{"formula": "Al2Se2IBr", "sg": "Cm", "xc": "ML-r2SCAN+rVV10", "hole mass [m_e]": 1.08}
{"formula": "CH3LuO7S", "sg": "P43", "xc": "ML-r2SCAN+rVV10", "mean electron mass [electron masses]": 7.3}
{"formula": "Ca14Hf3NbN15", "sg": "Immm", "case": "at T = 300 K", "xc": "ML-DFT (r2SCAN)", "isotopically pure lattice thermal conductivity [W/(m K)]": 3.7}
{"formula": "InKS2", "sg": "P-62m", "xc": "ML-r2SCAN+rVV10", "mean electron mass [electron masses]": 0.34}
{"formula": "1L-BiOI in contact with VTe2", "xc": "ML-r2SCAN+rVV10", "unrelaxed work of separation [J/m²]": 0.23}
{"formula": "NdZn(100)/MgTe2(110) interface", "xc": "ML-r2SCAN+rVV10 with HSE06 band edges", "remark": "this method failed a lab check; 4f levels left out", "electron barrier [eV]": 0.38}
{"formula": "melt-quenched amorphous Zr0.55Ti0.29Hf0.16Ox", "xc": "ML-DFT (r2SCAN)", "remark": "a learned potential made the glass", "static dielectric constant": 24.3}
{"formula": "1L-WSe2 channel with an amorphous Hf0.8Ga0.2O1.9 dielectric", "xc": "ML-r2SCAN with hybrid band edges", "remark": "a learned potential made the glass; this method failed a lab check", "electron barrier [eV]": 1.29}
{"formula": "melt-quenched amorphous gallium lanthanum oxynitride (Ga0.78La0.22O1.091N0.273)", "xc": "an ML model of a learned potential", "density [g/cm³]": 4.89}
{"formula": "TaMnZn2", "sg": "Fm-3m", "case": "(100) facet", "xc": "ML-DFT (r2SCAN)", "surface energy [J/m²]": 1.93}
{"formula": "In0.125Ga0.875As0.25Sb0.75/InAs heterojunction on InP(001)", "xc": "ML-HSE06+SOC", "remark": "this method failed a lab check", "hole barrier from the first layer into the second [eV]": 0.55}
{"formula": "SrMnO2Br", "sg": "C2/c", "xc": "ML-r2SCAN+U and HSE06", "static permittivity": 9.4}
{"formula": "a-SiO2/(Ge,Yb)O_x/a-HfO2 (Ge:Yb = 50:50 in the interlayer)", "xc": "ML-DFT (r2SCAN)", "remark": "a learned potential made the glass; this method failed a lab check; the HfO2 is largely crystalline", "threshold shift [V]": -0.124}
{"formula": "Pnma NiGe(011) on P63/mmc Ti(0001)", "xc": "ML-r2SCAN+rVV10", "remark": "this method failed a lab check", "work of separation [J/m²]": 3.81}
{"formula": "CsLiMnO2", "sg": "I-4m2", "xc": "ML-r2SCAN+rVV10", "predicted band gap [eV]": 2.12}
{"formula": "amorphous B49Si37Al14 oxynitride with 30% N", "xc": "ML-r2SCAN with HSE06's shift", "remark": "a learned potential made the glass; this method failed a lab check", "predicted Tauc gap [eV]": 5.48}